| Compound | Symmetry | Method | Electronic permittivity |
|---|---|---|---|
| CuY₂F₈ | #12 | ML-DFT-HSE06 | 2.30 |
| PdSiSe₃ | #12 | ML-r²SCAN and r²SCAN+rVV10 | 7.91 |